Estimated by a model fitted to DFT

{"compound": "Al2O3", "space_group": "C2/m", "system": "P migration by the interstitial mechanism, θ-phase, charge +1", "method": "ML-estimated r2SCAN", "migration barrier [eV]": 0.7}
{"compound": "tetragonal strontium titanium oxide", "space_group": "I4/mcm, tetragonal", "system": "migration of the Ni interstitial, doubly positive", "method": "surrogate HSE06", "migration barrier [eV]": 2.08}
{"compound": "4H-carborundum", "system": "Cl substituting for C next to an interstitial Cl atom", "method": "surrogate HSE06", "remark": "shallow levels aren't counted", "(+4/+2) thermodynamic transition level below the conduction band edge [eV]": 2.56}
{"compound": "rhombohedral perovskite lanthanum aluminum oxide", "system": "Mg substituting for Al next to an interstitial Na atom", "method": "ML-HSE06", "remark": "shallow levels aren't counted", "(+2/+1) thermodynamic transition level above the valence band edge [eV]": 0.11}
{"compound": "Co", "space_group": "P63/mmc", "system": "Si migration by the vacancy mechanism, hcp, on Co's site, paired with a vacancy of Co", "method": "estimated r2SCAN", "migration barrier [eV]": 0.8}
{"compound": "elemental silicon", "system": "Pd on a lattice site next to Se on a lattice site", "method": "estimated HSE06", "E_bind (> 0 is attractive) for Pd_Si[0] + Se_Si[+2] ⇌ (Pd_Si-Se_Si)[+2] [eV]": 1.06}
{"compound": "cubic Y2O3", "space_group": "Ia-3", "system": "Be on Y's site next to F on O's site", "method": "estimated HSE06", "E_bind (> 0 is attractive) for Be_Y[-1] + F_O[+1] ⇌ (Be_Y-F_O)[0] [eV]": 0.92}
{"compound": "gallium(III) antimonide", "system": "Sc substituting for Ga next to an interstitial Ni atom", "method": "ML-estimated HSE06", "E_bind (> 0 is attractive) for Sc_Ga[0] + Ni_i[0] ⇌ (Sc_Ga-Ni_i)[0] [eV]": 0.13}
{"compound": "monoclinic hafnium zirconate", "space_group": "Pc, monoclinic", "system": "Fe substituting for Zr next to Ti substituting for Hf, an ordered alloy", "method": "ML-predicted HSE06", "E_bind (> 0 is attractive) for neutral pair from neutral constituents [eV]": 0.18}
{"compound": "monoclinic hafnium dioxide", "system": "interstitial F atom next to an interstitial Ni atom", "method": "ML-estimated HSE06", "E_bind (> 0 is attractive) for F_i[-1] + Ni_i[-2] ⇌ (F_i-Ni_i)[-3] [eV]": 0.11}
{"compound": "monoclinic indium gallium zinc oxide", "space_group": "P2/m, monoclinic", "system": "Nb substituting for Ga next to Si substituting for O, an ordered alloy", "method": "surrogate HSE06", "E_bind (> 0 is attractive) for neutral pair from neutral constituents [eV]": 3.02}
{"compound": "gallium(III) arsenide", "system": "Fe substituting for Ga next to Sc substituting for Ga", "method": "ML-estimated HSE06", "E_bind (> 0 is attractive) for Fe_Ga[-1] + Sc_Ga[0] ⇌ (Fe_Ga-Sc_Ga)[-1] [eV]": 0.05}
{"compound": "beta-gallia", "space_group": "C2/m, monoclinic", "system": "Sc substituting for Ga next to an interstitial Co atom", "method": "ML-HSE06", "E_bind (> 0 is attractive) for EF = Ev + Eg/2 [eV]": 0.01}
{"compound": "h-boron nitride", "system": "Al substituting for B next to Mn substituting for B", "method": "ML-estimated HSE06", "remark": "shallow levels aren't counted", "(+2/+1) thermodynamic transition level below the conduction band edge [eV]": 5.02}
{"compound": "aluminium nitride", "system": "migration of the Se_N–V_N pair, doubly negative", "method": "ML-predicted HSE06", "migration barrier [eV]": 5.1}
{"compound": "cubic indium sesquioxide", "system": "Ag substituting for In next to Ag substituting for In", "method": "surrogate HSE06", "E_bind (> 0 is attractive) for Ag_In[+1] + Ag_In[+1] ⇌ (Ag_In-Ag_In)[+2] [eV]": 0.32}
{"compound": "wurtzite GaN", "space_group": "P63mc", "system": "La on Ga's site next to a vacancy of Ga", "method": "ML-HSE06", "remark": "shallow levels aren't counted", "(-2/-3) thermodynamic transition level below the conduction band edge [eV]": 0.89}
{"compound": "monoclinic zirconium oxide", "space_group": "P21/c, monoclinic", "system": "migration of the Cr interstitial, singly positive", "method": "ML-estimated r2SCAN", "migration barrier [eV]": 2.74}
{"compound": "orthorhombic nickel monosilicide", "space_group": "Pnma, orthorhombic", "system": "migration of the Mg_Si–V_Si pair", "method": "ML-estimated r2SCAN", "migration barrier [eV]": 2}
{"compound": "ZnTe", "space_group": "F-43m", "system": "Mn migration by the interstitial mechanism, zinc-blende, charge +2", "method": "ML-estimated HSE06", "migration barrier [eV]": 0.65}
{"compound": "cubic diamond (carbon)", "system": "interstitial Ni atom next to an interstitial Ni atom", "method": "surrogate HSE06", "E_bind (> 0 is attractive) for Ni_i[0] + Ni_i[0] ⇌ (Ni_i-Ni_i)[0] [eV]": 1.03}
{"compound": "alpha-quartz SiO2", "space_group": "P3221", "system": "C on Si's site next to Na on Si's site", "method": "ML-estimated HSE06", "remark": "shallow levels aren't counted", "(-1/-2) thermodynamic transition level above the valence band edge [eV]": 3.43}
{"compound": "α-quartz germanium oxide", "space_group": "P3121, trigonal", "system": "migration of the W interstitial, net charge +4", "method": "ML-HSE06", "migration barrier [eV]": 1.61}
{"compound": "germanium", "system": "interstitial Fe atom next to an interstitial K atom", "method": "ML-estimated HSE06", "remark": "shallow levels aren't counted", "(+2/+1) thermodynamic transition level above the valence band edge [eV]": 0.21}
{"compound": "zinc-blende SiGe", "system": "Cr substituting for Si next to a Ge self-interstitial, an ordered alloy", "method": "ML-estimated HSE06", "E_bind (> 0 is attractive) for EF = Ev + Eg/2 [eV]": 0.93}
{"compound": "gallium(III) phosphide", "system": "Be substituting for Ga next to an interstitial vanadium atom", "method": "surrogate HSE06", "E_bind (> 0 is attractive) for Be_Ga[-1] + vanadium_i[+2] ⇌ (Be_Ga-vanadium_i)[+1] [eV]": 1.13}
{"compound": "alpha-stannous oxide", "system": "As substituting for Sn next to the O vacancy", "method": "ML-predicted HSE06", "E_bind (> 0 is attractive) for As_Sn[-1] + V_O[0] ⇌ (As_Sn-V_O)[-1] [eV]": 0.46}
{"compound": "magnesia", "system": "Cl substituting for O next to Sn substituting for Mg", "method": "ML-HSE06", "remark": "shallow levels aren't counted", "(+1/0) thermodynamic transition level above the valence band edge [eV]": 5.82}